Estimated by a model fitted to DFT

formula; symmetry; case; method; remark; result
3C-SiC; F-43m; O on Si's site next to interstitial Na; surrogate HSE06; shallow levels aren't counted; transition level above valence band (+1/0) 2.15 eV
HfO2; Pca21; substitutional Nb on the Hf sublattice next to a Li atom at an interstitial site; surrogate HSE06; -; equilibrium binding energy at mid-gap 0.07 eV